A fitted model's guesses for materials that may not exist.

At the ML-r2SCAN+rVV10 level, a film of Pt3Sn(111) on YF3(111) (β-YF3 type) (remark: this method failed a lab check) shows an ideal work of separation of 0.56 J/m².
According to ML-r2SCAN+rVV10, a film of Bi(0001) on NaF(001) (rock salt type) (remark: this method failed a lab check) has an ideal work of separation of 0.19 J/m².
At the ML-r2SCAN+rVV10 level, a film of CoAl(110) on Nb2O5(100) (B-type pentoxide type) (remark: this method failed a lab check) shows an ideal work of separation of 1.33 J/m².
According to ML-r2SCAN+rVV10, a film of Na(110) on TiSi2(111) (C54 structure) (remark: this method failed a lab check) has an ideal work of separation of 1.15 J/m².
At the ML-r2SCAN+rVV10 level, a film of Pt3Sn(111) on ZrO2(111) (baddeleyite structure) (remark: this method failed a lab check) shows an ideal work of separation of 0.99 J/m².
At the ML-r2SCAN+rVV10 level, a film of Co(0001) on N-terminated Ta2N(−12−11) (ε-Fe2N type) (remark: this method failed a lab check) shows an ideal work of separation of 3.65 J/m².
According to ML-r2SCAN+rVV10, a film of Ca(111) on LiNbO3(11−20) (lithium niobate type) (remark: this method failed a lab check) has an ideal work of separation of 1.96 J/m².
According to ML-r2SCAN+rVV10, a film of Ni(001) on B-terminated MgB2(10−14) (aluminium diboride type) (remark: this method failed a lab check) has an ideal work of separation of 3.49 J/m².
At the ML-r2SCAN+rVV10 level, a film of Ag(111) on B2O3(01−11) (trigonal boria type) (remark: this method failed a lab check) shows an ideal work of separation of 0.32 J/m².
According to ML-r2SCAN+rVV10, Zr(0001) on AlF3(11−20) (rhombohedral trifluoride structure) (remark: this method failed a lab check) has an ideal work of separation of 1.23 J/m².
At the ML-r2SCAN+rVV10 level, a film of Re(0001) on CaO(001) (rock salt type) (remark: this method failed a lab check) shows an ideal work of separation of 1.00 J/m².
At the ML-r2SCAN+rVV10 level, a film of K(110) on PbF2(111) (fluorite type) (remark: this method failed a lab check) shows an ideal work of separation of 0.55 J/m².
At the ML-r2SCAN+rVV10 level, a film of Pt(111) on CuAlO2(01−12) (delafossite type) (remark: this method failed a lab check) shows an ideal work of separation of 1.36 J/m².
According to ML-r2SCAN+rVV10, Na(110) on MoN(10−10) (δ-MoN structure) (remark: this method failed a lab check) has an ideal work of separation of 1.27 J/m².
At the ML-r2SCAN+rVV10 level, a film of Ga(010) on Si2N2O(110) (sinoite type) (remark: this method failed a lab check) shows an ideal work of separation of 1.47 J/m².
At the ML-r2SCAN+rVV10 level, a film of Zn(0001) on AlPO4(10−12) (berlinite type) (remark: this method failed a lab check) shows an ideal work of separation of 0.29 J/m².
According to ML-r2SCAN+rVV10, a film of V(110) on PtCoO2(11−20) (delafossite type) (remark: this method failed a lab check) has an ideal work of separation of 4.83 J/m².
At the ML-r2SCAN+rVV10 level, a film of Sr(111) on MoSi2(001) (molybdenum disilicide type) (remark: this method failed a lab check) shows an ideal work of separation of 2.18 J/m².
According to ML-r2SCAN+rVV10, a film of CuAu(101) on Al-terminated Nb2AlC(0001) (211 MAX type) (remark: this method failed a lab check) has an ideal work of separation of 3.26 J/m².
According to ML-r2SCAN+rVV10, a film of Ca(111) on Al2O3(0001) (corundum structure) (remark: this method failed a lab check) has an ideal work of separation of 1.61 J/m².
At the ML-r2SCAN+rVV10 level, a film of Ni(111) on B-terminated W2B(001) (CuAl2 type) (remark: this method failed a lab check) shows an ideal work of separation of 4.68 J/m².
According to ML-r2SCAN+rVV10, a film of Cd(0001) on YSi(010) (CrB type) (remark: this method failed a lab check) has an ideal work of separation of 1.50 J/m².
According to ML-r2SCAN+rVV10, a film of Ru(0001) on N-terminated Ta2N(0001) (ε-Fe2N type) (remark: this method failed a lab check) has an ideal work of separation of 3.07 J/m².
At the ML-r2SCAN+rVV10 level, a film of AgMg(110) on B2O3(01−11) (trigonal boria type) (remark: this method failed a lab check) shows an ideal work of separation of 0.34 J/m².